Neither calculated nor measured, every value below is a machine-learned model's estimate of what the named method would find. Some random noise has been added.

Here the bulk-to-interface transfer energy (dopant energy at the best interface site minus that in the semiconductor) for the F interstitial at the junction of pentavanadium trisilicide and SiGe(110) (remark: an idealized interface) is given by ML-estimated r2SCAN as about -1.12 eV.
What does ML-estimated r2SCAN give for the segregation energy of one B atom in place of a host Si atom at an interface site in the thallium/SiGe(001) stack (remark: an idealized interface)? about 0.0 eV.
Within ML-estimated r2SCAN, the bulk-to-interface segregation energy for an extra Cr atom between lattice sites at the interface of silicon(110) with an overlayer of palladium (remark: an idealized interface) comes to about -1.82 eV.
The segregation energy for S occupying one Si site where a-Ba0.8La0.2O1.1 meets silicon(001) (remark: an idealized interface; a learned potential made the glass), according to ML-estimated r2SCAN, is about -3.4 eV.
Question: For interstitial Mn at the interface of germanium(001) with an overlayer of platinum (remark: an idealized interface), what is the solute segregation energy (energy with the dopant at its preferred interface site less that with it in the semiconductor) in ML-estimated r2SCAN? Answer: -1.52 eV.
For a single H interstitial at the interface between copper and silicon(110) (remark: an idealized interface), the dopant segregation energy expected from ML-estimated r2SCAN is -0.7 eV.
In ML-estimated r2SCAN, the segregation energy per dopant atom associated with Be on a host lattice site at the interface that silicon(111) forms with antimony (arsenic type) (remark: an idealized interface) is -1.1 eV.
Here the segregation energy (negative when the best interface site is more stable than a site inside the semiconductor) for an interface between hafnium dihydride and silicon(001) containing a single Ta interstitial (remark: an idealized interface) is given by ML-estimated r2SCAN as about -1.7 eV.
Going by ML-estimated r2SCAN, the minimum segregation energy (interface minus semiconductor interior, at the most favourable site) for the vanadium interstitial at the junction of NbNi3 and silicon(001) (remark: an idealized interface) should be -2.06 eV.
Evaluating the segregation energy (best interface site versus semiconductor bulk, negative values favour pile-up) for interstitial Zr at the interface that silicon(001) forms with tantalum hemicarbide (remark: an idealized interface) with ML-estimated r2SCAN gives -2.3 eV.
[ML-estimated r2SCAN] The interface segregation energy (lowest-energy interface site minus semiconductor bulk site) for As substituting for Ge where Ru2Si (Co2Si type) meets germanium(111) (remark: an idealized interface) is -0.96 eV.
For one Ta atom in an interstitial position at the niobium-germanium/silicon(111) interface (remark: an idealized interface), the segregation energy per atom (most stable interface position minus a position inside the semiconductor) expected from ML-estimated r2SCAN is about -3.13 eV.
ML-estimated r2SCAN puts the segregation energy per dopant atom for substitutional N where magnesium meets silicon(110) (remark: an idealized interface) at -2.8 eV.
Here the interfacial segregation energy (energy at the preferred interface site, taking the semiconductor interior as zero) for a-Hf0.7Al0.3O1.59N0.18 on SiGe(001) with substitutional Be at the interface (remark: an idealized interface; a learned potential made the glass) is given by ML-estimated r2SCAN as -0.6 eV.
The ML-estimated r2SCAN data give the dopant segregation energy (best interface site relative to the semiconductor interior, negative if the interface is preferred) for Al on the Ge sublattice at the germanium(111) face beneath a layer of nickel disilicide (remark: an idealized interface) as -0.8 eV.
